Surrogate-model predictions

formula, space group, case, method, remark, result
WSe2, P63/mmc, "Cr migration by the interstitial mechanism, bulk 2H, charge +1", ML-estimated r2SCAN, -, migration enthalpy 0.85 eV
h-BN, P63/mmc, single Sb atom replacing B and B on the N sublattice side by side, estimated HSE06, -, binding energy (positive if they attract) (between neutral defects) 3.94 eV
c-Si, -, nearest-neighbor pair of a Si atom at an interstitial site and a Cr interstitial, surrogate HSE06, -, binding energy of the pair in charge state 0 2.24 eV
ZnTe, F-43m, "S_i [-2], zinc-blende", ML-predicted HSE06, -, migration barrier 1.24 eV
bixbyite In2O3, -, +1 state of diffusing H interstitials, surrogate HSE06, -, migration energy 0.86 eV
zinc-blende InP, F-43m, Zn on In's site next to interstitial Fe, ML-estimated HSE06, -, binding energy for E_F pinned at the conduction band's bottom 0.22 eV
alpha-Al2O3, -, one Ti atom in place of a host Al atom and substitutional S on the O site side by side, ML-predicted HSE06, shallow levels aren't counted, +1/0 charge-state transition energy above the VBM 4.16 eV
α-quartz SiO2, P3221, interstitial F next to interstitial O, ML-HSE06, -, binding energy (attraction positive) for F_i(-1) + O_i(0) → F_i–O_i(-1) 0.91 eV
zinc-blende GaAs, -, fluorine interstitial beside aluminum in place of one gallium atom, surrogate HSE06, -, E_B (neutral) 0.25 eV
MgO, Fm-3m, single Te atom replacing O in the first coordination shell of Re on the Mg sublattice, estimated HSE06, -, neutral binding energy 0.81 eV
monoclinic ZrO2, -, nearest-neighbor pair of a Li atom at an interstitial site and Cl replacing an O atom, estimated HSE06, -, binding energy (positive if they attract) (Cl_O(+3) + Li_i(+1) → Cl_O–Li_i(+4)) -0.28 eV
SnO2, P42/mnm, "+2 state of Si on interstitial sites, rutile", ML-estimated HSE06, -, activation energy for migration 1.14 eV
β-Si3N4, -, C on Si's site next to Zr on Si's site, surrogate HSE06, shallow levels aren't counted, +1/0 ionization level above the VBM 0.74 eV
BAs, F-43m, "diffusing Zr interstitials in charge state +2, zinc-blende", ML-HSE06, -, rate-limiting migration barrier 2.39 eV
monoclinic HfO2, -, P on Hf's site next to Y on Hf's site, surrogate HSE06, -, E_B (neutral) 4.37 eV
wurtzite BeO, -, Ca on Be's site next to Ga on O's site, surrogate HSE06, shallow levels aren't counted, +5/+3 thermodynamic level below the CBM 8.67 eV
AlAs, -, "substitutional Mo on the Al sublattice diffusing with a Al vacancy [-2], zinc-blende", ML-estimated r2SCAN, -, migration barrier 2.16 eV
"crystalline InGaZnO4, with Ga and Zn ordered in rows", -, nearest-neighbour configuration of the Cd-on-Ga substitution and Si substituting for Zn, ML-estimated HSE06, -, neutral-state association energy 3.22 eV
cubic diamond (C), -, Te on C's site next to a vacancy of C, ML-estimated HSE06, -, binding energy (positive if they attract) (Fermi level at the valence band's top) 6.17 eV
zinc-blende CdTe, -, "interstitial C atoms, q = +2", ML-r2SCAN, -, migration enthalpy 0.79 eV
bixbyite Y2O3, -, yttrium vacancy next to a beryllium interstitial, ML-predicted HSE06, shallow levels aren't counted, transition level below conduction band (+3/+2) 5.53 eV
diamond-cubic Ge, -, fluorine interstitial paired with interstitial lithium, ML-estimated HSE06, -, pair binding energy (F_i(-1) + Li_i(+1) → F_i–Li_i(0)) 0.55 eV
wurtzite GaN, P63mc, one In atom in place of a host Ga atom and a single O interstitial side by side, ML-predicted HSE06, shallow levels aren't counted, energy of the 0/-2 transition above the valence band top 2.48 eV
bixbyite Sc2O3, -, Y_Sc substitution paired with zirconium in place of one scandium atom, ML-predicted HSE06, -, complex binding energy for total charge +1 0.06 eV
GaP, -, "Hf interstitial carrying total charge +2, zinc-blende", estimated r2SCAN, -, long-range migration barrier 1.68 eV
wurtzite ZnO, -, interstitial Pt carrying total charge +2, estimated HSE06, -, long-range migration barrier 1.31 eV
ZnSe, -, "Co_i with charge +1, zinc-blende", surrogate r2SCAN, -, hopping barrier for long-range diffusion 0.53 eV
GeO2, -, "W in interstitial configuration [+4], α-quartz", ML-estimated r2SCAN, -, migration barrier 1.44 eV
YOF, R-3m, "Na substituting Y and migrating via a Y vacancy in the -5 charge state, rhombohedral", ML-predicted HSE06, -, migration barrier 2.64 eV
Y3Al5O12, -, "N atom at an interstitial site in charge state +1, garnet", surrogate r2SCAN, -, kinetic barrier to long-range diffusion 1.24 eV
HfZrO4, Pc, "Mn migration by the interstitial mechanism, ordered ferroelectric, charge 0", ML-r2SCAN, -, migration enthalpy 1.97 eV
HfSiO4, -, "substitutional Ga on the O sublattice diffusing with a O vacancy carrying total charge -1, zircon-type", ML-predicted HSE06, -, migration enthalpy 3.71 eV